Neural-network predictions for known or invented materials (not calculations):

We ran ML-r²SCAN on triclinic MgGa2Si2 (magnesium gallium silicide) (P1) and found that its resistivity at 300 K is 52 μΩ cm.